Estimates, from a fitted model

MnBi0.7Sb1.3Se4 has an ML-estimated electronic permittivity of 13 at room temperature.